InAgS$_{2}$ in Pna2$_{1}$, orthorhombic, bismuth atom occupying an indium lattice site
functional: an ML model of the study of a defect (r2SCAN, against HSE06's band edges)
remark: further charges may be stable
defect formation energy at mid-gap under the most favorable growth conditions: 0.65 eV

Sb$_{2}$S$_{3}$ in P-1, triclinic, bromine atom occupying an antimony lattice site, under the most favorable growth conditions for the defect
functional: ML-r2SCAN+rVV10 with HSE06 band edges
remark: further charges may be stable
formation energy for E$_{F}$ in the middle of the band gap: 1.30 eV

B2Te3 in Cc, B vacancy, in the growth that favours it most
functional: ML-r2SCAN with HSE06 band edges
remark: further charges may be stable
formation energy for E$_{F}$ in the middle of the band gap: 0.45 eV

BeMg$_{3}$Se$_{4}$ in R3m, rhombohedral, boron atom occupying a beryllium lattice site, under the most favorable growth conditions for the defect
functional: ML-r2SCAN with HSE06 band edges
remark: further charges may be stable
formation energy for E$_{F}$ in the middle of the band gap: 1.68 eV